Crystal, Method, Remark, Electron tunneling barrier [eV]
amorphous Hf0.9Zr0.1O1.71N0.19 on monolayer WSe2, ML-r2SCAN with hybrid band edges, a learned potential made the glass; this method failed a lab check, 1.4
a-B2Sr2O5/WSe2 monolayer, ML-r2SCAN with hybrid band edges, a learned potential made the glass; this method failed a lab check, 3.0
amorphous Ge0.7In0.3O1.85 on GaN, ML-r2SCAN with hybrid band edges, a learned potential made the glass; this method failed a lab check, -0.2
a-Zr2La2O7/WSe2 monolayer, ML-r2SCAN with hybrid band edges, a learned potential made the glass; this method failed a lab check, 2.5
a-Ge0.7Hf0.3O1.71N0.19/AlGaAs2, ML-r2SCAN with hybrid band edges, a learned potential made the glass; this method failed a lab check, 0.4
a-Zr0.8Dy0.2O1.9/SiGe, ML-r2SCAN with hybrid band edges, a learned potential made the glass; this method failed a lab check; 4f levels left out, 1.7
amorphous Ti0.6Y0.4O1.8 on InGaAs2, ML-r2SCAN with hybrid band edges, a learned potential made the glass; this method failed a lab check, 1.9
a-Ca0.9Al0.1O1.05/WS2 monolayer, ML-r2SCAN with hybrid band edges, a learned potential made the glass; this method failed a lab check, 2.9
a-Si0.5Y0.5O1.5N0.17/4H-SiC, ML-r2SCAN with hybrid band edges, a learned potential made the glass; this method failed a lab check, 1.5
a-Ti0.9Dy0.1O1.95/MoSe2 monolayer, ML-r2SCAN with hybrid band edges, a learned potential made the glass; this method failed a lab check; 4f levels left out, 0.2
a-Ti0.9Hf0.1O2/GaN, ML-r2SCAN with hybrid band edges, a learned potential made the glass; this method failed a lab check, 0.7
amorphous Ti0.8Al0.2O1.9 on InAs, ML-r2SCAN with hybrid band edges, a learned potential made the glass; this method failed a lab check, 2.1
a-Ga0.9Sm0.1O1.5/GaN, ML-r2SCAN with hybrid band edges, a learned potential made the glass; this method failed a lab check; 4f levels left out, 0.5
a-In0.6Er0.4O1.5/GaN, ML-r2SCAN with hybrid band edges, a learned potential made the glass; this method failed a lab check; 4f levels left out, -0.8
amorphous Al0.5Tm0.5O0.91N0.39 on 4H-SiC, ML-r2SCAN with hybrid band edges, a learned potential made the glass; this method failed a lab check; 4f levels left out, 0.3
a-Ho0.9Zn0.1O1.45/GaN, ML-r2SCAN with hybrid band edges, a learned potential made the glass; this method failed a lab check; 4f levels left out, 1.1
a-Si0.6Lu0.4O1.1N0.47/SiGe, ML-r2SCAN with hybrid band edges, a learned potential made the glass; this method failed a lab check, 2.4
amorphous La0.6Y0.4O1.5 on GaN, ML-r2SCAN with hybrid band edges, a learned potential made the glass; this method failed a lab check, 1.6
a-B0.9Si0.1O1.13N0.28/GaN, ML-r2SCAN with hybrid band edges, a learned potential made the glass; this method failed a lab check, 4.4
a-Ta0.8In0.2O2.3/4H-SiC, ML-r2SCAN with hybrid band edges, a learned potential made the glass; this method failed a lab check, 0.2
a-Hf0.8Ti0.2O2/InAs, ML-r2SCAN with hybrid band edges, a learned potential made the glass; this method failed a lab check, 2.9
amorphous Hf0.9Mg0.1Se1.16N0.5 on 4H-SiC, ML-r2SCAN with hybrid band edges, a learned potential made the glass; this method failed a lab check, 0.1
a-Ti0.9Zn0.1O1.9/InP, ML-r2SCAN with hybrid band edges, a learned potential made the glass; this method failed a lab check, 1.3
a-Al0.7Si0.3O1.65/GaAs, ML-r2SCAN with hybrid band edges, a learned potential made the glass; this method failed a lab check, 2.8